GaSAsO5 in P21/c by ML-r2SCAN+rVV10 -> E<sub>form</sub> -1.53 eV per atom
BiInTe<sub>3</sub> (bismuth indium telluride) in #11, interstitial hydrogen by an ML model of the study of a defect (r2SCAN+rVV10, against HSE06's band edges) (remark: further charges may be stable) -> defect formation energy at mid-gap under the most favorable growth conditions 1.22 eV
non-crystalline Si–Mg–O–N (27 at.% Si, 15.2 at.% Mg, 35.3 at.% O and 22.6 at.% N) by ML-DFT (r2SCAN) (remark: a learned potential made the glass) -> static dielectric constant 8.1
Sr<sub>2</sub>C<sub>2</sub>Pd in #15 by ML-DFT (r2SCAN) (remark: without LO-TO splitting) -> highest optical phonon frequency at Γ 1489 cm-1
bilayer NiTe by ML-r2SCAN+rVV10 (remark: this method failed a lab check) -> work of separation W<sub>sep</sub> 0.607 J/m²
Ta<sub>3</sub>Ti<sub>2</sub>Nb<sub>4</sub>C<sub>6</sub> (tantalum titanium niobium carbide) in #11 by ML-r2SCAN, quasi-harmonic to first order -> mean linear thermal expansion coefficient at 300 K from r2SCAN 5.0 ×10⁻⁶ K⁻¹
tetragonal AlGaAs<sub>2</sub>(001) [zincblende (100)] with a cubic MgS(100) overlayer by ML-r2SCAN+rVV10 with HSE06 band edges -> VBM of the film relative to the substrate -1.88 eV
BaZn<sub>2</sub>SiBi in #11, (10-1) slab by ML-r2SCAN+rVV10 -> workfunction 3.40 eV